Estimated by a model fitted to DFT

1. ordered Hf₀.₅Zr₀.₅O₂ (space group Pc), defect pair of a hafnium vacancy and a hafnium vacancy (V_Hf–V_Hf), an ordered alloy: ML-predicted HSE06 (remark: shallow levels aren't counted) (-2/-3) level relative to the valence band maximum 2.04 eV
2. zinc-blende Si₀.₅Ge₀.₅ (space group F4̄3m), defect pair of a silver-on-germanium substitution and a hydrogen interstitial (Ag_Ge–Hᵢ), an ordered alloy: estimated HSE06 (remark: shallow levels aren't counted) (+1/0) level relative to the valence band maximum 0.04 eV
3. hafnium dioxide (HfO₂) (space group Pca2₁), defect pair of a tantalum-on-hafnium substitution and a chromium interstitial (Ta_Hf–Crᵢ): ML-HSE06 (remark: shallow levels aren't counted) (+1/0) level relative to the valence band maximum 4.42 eV
4. cubic boron monoarsenide, defect pair of a boron antisite on the arsenic site and an oxygen-on-arsenic substitution (B_As–O_As): surrogate HSE06 (remark: shallow levels aren't counted) (-1/-2) level relative to the valence band maximum 1.48 eV
5. gallium(III) arsenide (GaAs), defect pair of an iron-on-gallium substitution and an indium-on-gallium substitution (Fe_Ga–In_Ga): ML-HSE06 (remark: shallow levels aren't counted) (0/-1) level relative to the valence band maximum 0.52 eV
6. sinoite (disilicon dinitride oxide), defect pair of a nitrogen antisite on the oxygen site and a sulfur-on-oxygen substitution (N_O–S_O): ML-estimated HSE06 (remark: shallow levels aren't counted) (+1/0) level relative to the valence band maximum 1.61 eV
7. corundum (aluminium oxide), defect pair of a magnesium-on-aluminum substitution and a tin-on-aluminum substitution (Mg_Al–Sn_Al): ML-predicted HSE06 (remark: shallow levels aren't counted) (+1/0) level relative to the valence band maximum 0.27 eV
8. hexagonal lanthanum(III) oxide (space group P3̄m1), defect pair of an yttrium-on-lanthanum substitution and a manganese interstitial (Y_La–Mnᵢ): ML-estimated HSE06 (remark: shallow levels aren't counted) (+2/+1) level relative to the valence band maximum 2.76 eV
9. zinc(II) oxide (ZnO), defect pair of a gallium-on-oxygen substitution and a hydrogen interstitial (Ga_O–Hᵢ): estimated HSE06 (remark: shallow levels aren't counted) (+4/+2) level relative to the valence band maximum 0.44 eV
10. aluminium nitride (AlN), defect pair of an arsenic-on-nitrogen substitution and a phosphorus-on-aluminum substitution (As_N–P_Al): surrogate HSE06 (remark: shallow levels aren't counted) (0/-2) level relative to the valence band maximum 4.86 eV
11. monoclinic zirconium oxide (space group P2₁/c), defect pair of a copper-on-zirconium substitution and a germanium-on-zirconium substitution (Cu_Zr–Ge_Zr): surrogate HSE06 (remark: shallow levels aren't counted) (0/-1) level relative to the valence band maximum 0.98 eV
12. tungstenite (tungsten disulphide) (space group P6₃/mmc), defect pair of a fluorine-on-sulfur substitution and a rhenium-on-tungsten substitution (F_S–Re_W): surrogate HSE06 (remark: shallow levels aren't counted) (+1/0) level relative to the valence band maximum 0.49 eV
13. cubic zinc(II) sulfide, defect pair of a beryllium-on-zinc substitution and an indium-on-zinc substitution (Be_Zn–In_Zn): ML-HSE06 (remark: shallow levels aren't counted) (+1/0) level relative to the valence band maximum 3.15 eV
14. 4H-carborundum, defect pair of a nitrogen-on-carbon substitution and a platinum-on-carbon substitution (N_C–Pt_C): ML-predicted HSE06 (remark: shallow levels aren't counted) (0/-1) level relative to the valence band maximum 2.49 eV
15. molybdenite (molybdenum(IV) sulfide) (space group P6₃/mmc), defect pair of an indium-on-molybdenum substitution and a phosphorus-on-sulfur substitution (In_Mo–P_S): ML-predicted HSE06 (remark: shallow levels aren't counted) (0/-1) level relative to the valence band maximum 0.21 eV
16. monoclinic gallia, defect pair of a cadmium-on-gallium substitution and a phosphorus-on-gallium substitution (Cd_Ga–P_Ga): ML-HSE06 (remark: shallow levels aren't counted) (+1/-1) level relative to the valence band maximum 4.07 eV
17. β-trisilicon tetranitride (space group P6₃/m), defect pair of a scandium-on-silicon substitution and a titanium-on-silicon substitution (Sc_Si–Ti_Si): ML-HSE06 (remark: shallow levels aren't counted) (0/-1) level relative to the valence band maximum 0.6 eV
18. zinc-blende InP (space group F-43m), As on P's site next to interstitial C: ML-HSE06 (remark: shallow levels aren't counted) (+1/0) level relative to the valence band maximum 0.61 eV
19. bixbyite In2O3 (space group Ia-3), Cd on In's site next to F on O's site: surrogate HSE06 (remark: shallow levels aren't counted) (+1/0) level relative to the valence band maximum 0.4 eV
20. carbon (C) (space group Fd3̄m), defect pair of an arsenic substitutional and a fluorine substitutional (As_C–F_C): ML-estimated HSE06 (remark: shallow levels aren't counted) (+2/+1) level relative to the valence band maximum 0.69 eV
21. rutile (titania), defect pair of a gallium-on-titanium substitution and a germanium-on-titanium substitution (Ga_Ti–Ge_Ti): estimated HSE06 (remark: shallow levels aren't counted) (+1/0) level relative to the valence band maximum 0.32 eV
22. elemental silicon (Si), defect pair of a silver substitutional and a zinc substitutional (Ag_Si–Zn_Si): ML-predicted HSE06 (remark: shallow levels aren't counted) (+1/0) level relative to the valence band maximum 0.09 eV
23. gallium(III) phosphide (GaP), defect pair of a sodium-on-gallium substitution and a selenium-on-phosphorus substitution (Na_Ga–Se_P): ML-HSE06 (remark: shallow levels aren't counted) (0/-1) level relative to the valence band maximum 0.25 eV
24. h-boron nitride, defect pair of a niobium-on-boron substitution and an oxygen interstitial (Nb_B–Oᵢ): ML-HSE06 (remark: shallow levels aren't counted) (+1/0) level relative to the valence band maximum 2.02 eV
25. alpha-quartz SiO2 (space group P3221), C on O's site next to interstitial vanadium (V, which isn't a vacancy): surrogate HSE06 (remark: shallow levels aren't counted) (+3/+2) level relative to the valence band maximum 0.39 eV
26. α-quartz germanium oxide, defect pair of a carbon-on-oxygen substitution and a hafnium-on-germanium substitution (C_O–Hf_Ge): ML-estimated HSE06 (remark: shallow levels aren't counted) (+3/+2) level relative to the valence band maximum 1.04 eV
27. cadmium(II) telluride (CdTe), defect pair of a chlorine interstitial and a nitrogen interstitial (Clᵢ–Nᵢ): ML-HSE06 (remark: shallow levels aren't counted) (+2/+1) level relative to the valence band maximum 0.13 eV
28. magnesia (MgO), defect pair of a lithium-on-magnesium substitution and a rhenium-on-magnesium substitution (Li_Mg–Re_Mg): ML-HSE06 (remark: shallow levels aren't counted) (+1/0) level relative to the valence band maximum 3.87 eV
29. cubic Sc2O3 (space group Ia-3), N on O's site next to Sb on Sc's site: ML-predicted HSE06 (remark: shallow levels aren't counted) (+3/+1) level relative to the valence band maximum 1.19 eV
30. indium gallium zinc oxide (InGaZnO₄) (space group P2/m), defect pair of a germanium-on-gallium substitution and a lanthanum-on-gallium substitution (Ge_Ga–La_Ga), an ordered alloy: ML-predicted HSE06 (remark: shallow levels aren't counted) (+2/+1) level relative to the valence band maximum 0.07 eV
31. antiferrodistortive strontium titanium oxide, defect pair of a silicon-on-oxygen substitution and an iron interstitial (Si_O–Feᵢ): ML-predicted HSE06 (remark: shallow levels aren't counted) (0/-1) level relative to the valence band maximum 2.82 eV
32. α-SnO (space group P4/nmm), Ba on Sn's site next to W on Sn's site: surrogate HSE06 (remark: shallow levels aren't counted) (+2/+1) level relative to the valence band maximum 0.46 eV